Neither calculated nor measured, every value below is a machine-learned model's estimate of what the named method would find. Some random noise has been added.

The surrogate r2SCAN interfacial segregation energy for a single Sb atom replacing Si at the junction of Hf5Ge3 and Si(001) (remark: an idealized interface) is about -0.5 eV.
Surrogate HSE06 | the defect in germanium made by adding the B_i defect to the Ga3V complex (remark: all defects neutral) | interstitial trapping energy | about 5.4 eV
The short answer is that the surrogate r2SCAN best-site segregation energy (interface minus semiconductor interior) for interstitial O in the interfacial region of Zr3In (relaxed from COD 1539279)/Si(001) (remark: an idealized interface) is -0.80 eV.
With the surrogate r2SCAN functional, the interfacial dopant segregation energy for one Na atom in an interstitial position placed at the Gd3Si5-on-Ge(111) interface (remark: an idealized interface) works out to -0.6 eV.
For interstitial B directly beside Cr at an interstitial site in SiGe, ordered as zinc blende (the real alloy is random), the pair binding strength (energy by which the neutral pair lies below its separate neutral constituents) at the surrogate HSE06 level of theory is about 1.8 eV.
The surrogate HSE06 value of the pair binding energy (neutral charge states, negative if unbound) for a pair of adjacent defects in HfO2 (Pca21) comprising Mn occupying one Hf site and the Fe interstitial is 5.70 eV.
